# Neural-network predictions

[ML-r2SCAN with spin–orbit coupling] AuH4K3 (space group #59): conduction spin splitting = 0.0 meV